Formula, Symmetry, System, Functional, Remark, Result
orthorhombic BaZrAl₂O₆, "Pmn2₁, no. 31", -, ML-DFT-r2SCAN, -, shear modulus 90 GPa
"Ti₃Ta electrode on HfO₂, with 2 interfacial O atoms per nm²", -, -, ML-DFT-r2SCAN, a learned potential made the glass; this method failed a lab check, effective work function 3.64 eV
orthorhombic Sr₂BaSe₃F₂ (101), "Pnma, no. 62", -, an ML model of the study of adsorption in HSE06 (starting from r2SCAN's structures), -, adsorption energy of CO by HSE06 -0.31 eV
PaZr4Ti2RhSe16, C2/m, -, ML-DFT-HSE06, -, estimated band gap 0.76 eV
melt-quenched amorphous 29.4Al₂O₃–52.9HfO₂–17.6La₂O₃ (mol%), -, -, ML-DFT-r2SCAN, a learned potential made the glass, static dielectric constant 16.6
monoclinic Sr₂In₂O₅ (100), "P2₁, no. 4", from the bulk band edges, ML-r2SCAN+U, -, ionization potential 5.46 eV
triclinic Ag₃CuSi₂S₆, "P1̄, no. 2", -, ML-r2SCAN+rVV10, -, energy of formation -0.47 eV per atom
tetragonal Fe₇ZnAs₂, "I4/mmm, no. 139", "Fe vacancy (V_Fe) diffusion, path: the easiest", ML-r2SCAN on a learned potential's paths, -, migration barrier 0.72 eV
rhombohedral K₃MnRh₃S₈ (112̄3), "R3̄m, no. 166", from the bulk band edges, ML-DFT-HSE06, -, ionization potential 5.05 eV
Si₀.₀₆₂₅Ge₀.₉₃₇₅/Ge₀.₈₇₅Sn₀.₁₂₅ heterostructure grown on Si₀.₂₅Ge₀.₇₅(001), -, -, ML-HSE06+SOC, this method failed a lab check, electron barrier from the first layer into the second -0.12 eV
amorphous W oxynitride with 37% N, -, -, ML-r2SCAN+rVV10, a learned potential made the glass, density 7.52 g/cm³
Ga₂AsP(001) contacted by ScRh, -, -, ML-DFT-r2SCAN, -, interface energy 0.49 J/m²
N in Ni at 400 K, -, -, ML-DFT-r2SCAN, -, free energy of segregation to grain boundaries -0.93 eV
orthorhombic MgNi₂Ge₉O₁₂, "Pmm2, no. 25", -, ML-r2SCAN+rVV10, without LO-TO splitting, top optical phonon 715 cm⁻¹
melt-quenched amorphous 52.4SiO₂–40.6SrO–7La₂O₃ (mol%), -, -, ML-DFT-r2SCAN, a learned potential made the glass, estimated gap with tail states 4.35 eV
Mg5GaRh4, P4/mmm, -, ML-DFT-r2SCAN, -, energy of formation -0.47 eV per atom